a-Ta2O5-MgO-SiO2-TiO2 (35 mol% MgO, 11.7 mol% SiO2 and 7.3 mol% TiO2, balance Ta2O5) by an ML model of a learned potential -> mass per unit volume 5.88 g/cm^3
Pd2InAs7F24 (11-20) (No. 160) by ML-r²SCAN+rVV10 -> surface energy per unit area 0.17 J/m2
SnCaO3 (No. 161) by ML-r²SCAN -> high-frequency dielectric constant ε_∞ (r2SCAN) 3.88
Ba4Nb2O9 (Pmmm) by ML-r²SCAN (remark: without LO-TO splitting) -> highest-frequency Γ mode without LO–TO splitting 805 1/cm
CdS (000-1) with a NbS overlayer by ML-r²SCAN with HSE06 band edges (remark: this method failed a lab check) -> Schottky barrier Φ_n 0.51 eV
Cr3As3Se4S5 (P21) by ML-r²SCAN+rVV10 -> heat of formation -0.54 eV per atom
CaGeO3 (001) (No. 2) by ML-r²SCAN+U+rVV10 -> ionization energy 6.45 eV
Bi2Y3P (No. 164) by ML-r²SCAN+rVV10 -> modulus of elasticity in shear 42.6 GPa
bcc Ti, dilute Mo dopant by ML-r²SCAN -> solution energy referenced to the solute's elemental chemical potential 0.28 eV
C2/m CuAl(11-2) on F-43m CdTe(110) by ML-r²SCAN+rVV10 with HSE06 band edges (remark: this method failed a lab check) -> Schottky barrier Φ_n 0.21 eV
Sr2CrRuO6 (Cmc21), Tb on Ru's site by ML-HSE06 (remark: further charges may be stable; 4f levels left out) -> trap level E_t − E_v (0/-) 0.40 eV
Fm-3m Li2S(111) on Fm-3m Na2S(111) by ML-r²SCAN+rVV10 with HSE06 band edges -> VBO (film − the substrate) -0.06 eV
film of tetragonal AgGaSe2 (101) on orthorhombic Ba2PdF6 (100) by ML-r²SCAN+rVV10 with HSE06 band edges -> VBO (film − the substrate) 2.35 eV
MgCsPCl6 (No. 149) by ML-r²SCAN+rVV10 -> CBM effective mass 2.8 mₑ
Ni2Ga2Zn2LaCa (No. 74) by ML-r²SCAN -> estimated bandgap 0.00 eV
VB (No. 63), interstitial boron (B(i)) diffusion, path: the easiest by ML-r²SCAN on a learned potential's paths -> migration energy 1.26 eV